Estimated by a model fitted to DFT

cubic MgPd(100) grown on β′-TaRu(111) | ML-estimated r2SCAN+rVV10 | ideal work of separation 3.92 J m⁻²
Pm-3m SmRh(110) on I4/mmm BaO2(001) | ML-estimated r2SCAN+rVV10 (remark: this method failed a lab check: work of separation) | ideal work of separation 3.24 J m⁻²
V(110) bonded to Ga2O3(100) (β-gallia type) | ML-estimated r2SCAN+rVV10 (remark: this method failed a lab check: a work of adhesion's change between two substrates) | ideal work of separation 2.46 J m⁻²
tetragonal Zr3Te(100) grown on cubic MgSe(100) | ML-estimated r2SCAN+rVV10 (remark: this method failed a lab check: work of separation) | ideal work of separation 1.29 J m⁻²
layered LiNbO2(0001) grown on columbite CaNb2O6(100) | ML-estimated r2SCAN+rVV10 | ideal work of separation 2.31 J m⁻²
C2/m Ga2O3(100) on Cmc21 BaMgF4(010) | ML-estimated r2SCAN+rVV10 | ideal work of separation 0.7 J m⁻²
Pb(001) bonded to ζ-Fe2N-type W2C(101) | ML-estimated r2SCAN+rVV10 (remark: this method has passed no lab check, and failed one on pairs that react) | ideal work of separation 1.96 J m⁻²
Ir(001) bonded to B-terminated CuAl2-type Mo2B(001) | ML-estimated r2SCAN+rVV10 (remark: this method has passed no lab check, and failed one on pairs that react) | ideal work of separation 5.52 J m⁻²
P213 CoSi(100) on Pm-3m SrTl(100) | ML-estimated r2SCAN+rVV10 | ideal work of separation 2.04 J m⁻²
tetragonal V8N(100) grown on face-centered cubic Ag(100) | ML-estimated r2SCAN+rVV10 | ideal work of separation 3.19 J m⁻²
fcc Rh(111) grown on tetragonal MoSi2(001) | ML-estimated r2SCAN+rVV10 | ideal work of separation 5.14 J m⁻²
bcc Li(110) grown on α2-Ti3Al(0001) | ML-estimated r2SCAN+rVV10 | ideal work of separation 1.99 J m⁻²
orthorhombic RuAs2(010) grown on rhombohedral Ba3Nb2O8(0001) | ML-estimated r2SCAN+rVV10 | ideal work of separation 0.4 J m⁻²
rhombohedral Ni3Se2(01-12) grown on orthorhombic FeSe2(101) | ML-estimated r2SCAN+rVV10 (remark: this method failed a lab check: work of separation) | ideal work of separation 0.52 J m⁻²
Pm-3m KMgH3(100) on P-43m Cu3TaS4(100) | ML-estimated r2SCAN+rVV10 | ideal work of separation 0.76 J m⁻²
Al(111) bonded to Pt-terminated delafossite-type PtCoO2(0001) | ML-estimated r2SCAN+rVV10 (remark: this method has passed no lab check, and failed one on pairs that react) | ideal work of separation 5.79 J m⁻²